Estimated by a model fitted to DFT

HfB12(100)/LaMg3(100) | ML-predicted r2SCAN+rVV10 | work of separation: 3.2 J/m²